Surrogate-model predictions

| compound | method | remark | work of separation [J/m²] |
|---|---|---|---|
| D03 LaMg₃(100)/cubic HfW₂(100) | estimated r²SCAN+rVV10 | - | 3.36 |
| CuPd(110) on ThO2(111) (fluorite structure) | estimated r²SCAN+rVV10 | this method failed a lab check: a work of adhesion's change between two substrates | 1.15 |